Estimates, from a fitted model

Hint: Fe₂.₇₈W₀.₂₂O₄ has an ML-estimated elastic stiffness constant C44 of 72 GPa.